# Output of a DFT surrogate

amorphous antimony-tellurium-selenium (15 at.% Sb, 9 at.% Te and 76 at.% Se)
functional: an ML model of a learned potential
density: 4.8 g/cc

amorphous Ti$_{20.5}$Sr$_{9.7}$Si$_{8.5}$O$_{48.4}$N$_{12.9}$
functional: an ML model of a learned potential
density: 4.0 g/cc

amorphous Si54Ta46 oxynitride with 11% N
functional: an ML model of a learned potential
density: 4.5 g/cc

amorphous Si$_{28.4}$Y$_{7.1}$O$_{58.7}$N$_{5.8}$
functional: an ML model of a learned potential
density: 2.9 g/cc

amorphous Si$_{19.2}$Ti$_{12.1}$La$_{2.4}$O$_{66.3}$
functional: an ML model of a learned potential
density: 3.0 g/cc

amorphous Al$_{20.9}$Si$_{10.2}$La$_{6.8}$O$_{62}$
functional: an ML model of a learned potential
density: 3.5 g/cc

amorphous gallium-germanium-antimony-selenium (7 at.% Ga, 18 at.% Ge, 19 at.% Sb and 56 at.% Se)
functional: an ML model of a learned potential
density: 4.9 g/cc

amorphous gallium-silicon-tellurium (5 at.% Ga, 26 at.% Si and 69 at.% Te)
functional: an ML model of a learned potential
density: 4.5 g/cc

amorphous As95Al5 oxide
functional: an ML model of a learned potential
density: 3.5 g/cc

amorphous La$_{17.3}$Al$_{13.1}$Ti$_{4.2}$Si$_{3.8}$O$_{61.6}$
functional: an ML model of a learned potential
density: 4.7 g/cc

amorphous Si$_{27.5}$Sr$_{8.7}$O$_{63.8}$
functional: an ML model of a learned potential
density: 2.8 g/cc

amorphous silicon-antimony-tellurium-selenium (4 at.% Si, 26 at.% Sb, 29 at.% Te and 41 at.% Se)
functional: an ML model of a learned potential
density: 5.2 g/cc

amorphous Sr61Si36Sc3 oxide
functional: an ML model of a learned potential
density: 3.9 g/cc

amorphous Si$_{22.3}$Al$_{12.1}$Y$_{2.7}$Ti$_{2}$O$_{40.8}$N$_{20.1}$
functional: an ML model of a learned potential
density: 3.0 g/cc

amorphous Si$_{16}$Ta$_{14.6}$Y$_{4.2}$O$_{46.3}$N$_{18.9}$
functional: an ML model of a learned potential
density: 5.3 g/cc

amorphous Ge32Sb17S51
functional: an ML model of a learned potential
density: 3.8 g/cc